These calculated values have been blurred a little, so none is exact.

With exchange and correlation described by approximate LDA (VASP, on a learned potential's structure, mesh ang: 32), the grain boundary segregation energy per defect for a (21-30) grain boundary in ruthenium with sulfur occupying interstitial position 1 is -2.8 eV.
The predicted grain boundary segregation energy per defect for a Σ5(210) grain boundary in Cu with O in hole 2, in a 2-fold cell, using approximate r2SCAN (VASP, on a learned potential's structure, cutoff ev: 450, mesh ang: 32), is about -0.93 eV.
The approximate r2SCAN (VASP, on a learned potential's structure, cutoff ev: 450, mesh ang: 32, semicore: True) value of the grain boundary segregation energy per defect for the S-doped Mo Σ27(552) grain boundary (interstitial site 1) is -2.5 eV.
When a Σ3(112) Mo GB with O inserted in cavity 1 is treated with approximate LDA (VASP, on a learned potential's structure, mesh ang: 32), the grain boundary segregation energy per defect is -1.7 eV.
At the approximate LDA (VASP, on a learned potential's structure, mesh ang: 32) level, the grain boundary segregation energy per defect for the Rh Σ11(113) GB with S substituted at its most open site is about -1.03 eV.
The approximate r2SCAN (VASP, on a learned potential's structure, coarse mesh) grain boundary segregation energy per defect for Ru (10-13) GB with C_i (site 1) + O_i (site 2) + C_i (site 3) is about -0.37 eV.
With approximate r2SCAN (VASP, on a learned potential's structure, coarse mesh), the grain boundary segregation energy per defect for a (10-13) grain boundary in Ru with interstitial S at site 1 and substitutional S at the loose site is about -1.46 eV.
Note on a Σ27(115) grain boundary in Co with substitutional B at the tight site: grain boundary segregation energy per defect with approximate LDA (VASP, mesh ang: 32) is about -1.66 eV.
Method: approximate r²SCAN; property: grain boundary segregation energy per defect; structure: a (10-12) grain boundary in Ru, second form, with C in hole 3 and C for its roomy atom; value: about 0.24 eV.
Applied to a Σ13(320) boundary in rhodium with sulfur occupying interstice 1 and with silicon and phosphorus replacing the host atoms at the loose and tight sites respectively, approximate r2SCAN (Ansatz, on a learned potential's structure, grain ang: 15, mesh ang: 45, relaxed ang: 10) gives the grain boundary segregation energy per defect as about -0.94 eV.
Density functional theory with approximate r2SCAN (VASP, on a learned potential's structure, coarse mesh) puts the grain boundary segregation energy per defect for the Ru (10-13) grain boundary with substitutional C at the loose site at 1.63 eV.
Going by approximate r2SCAN (Ansatz, on a learned potential's structure, mesh ang: 24), the grain boundary segregation energy per defect for the Σ9(114) tungsten grain boundary containing an interstitial oxygen impurity at position 1 should be -2.37 eV.
What does approximate HSE06 (Ansatz, on a learned potential's structure, coarse mesh) give for the grain boundary segregation energy per defect of a Σ5(310) grain boundary in Mo with a vacancy at the tight site? -3.42 eV.
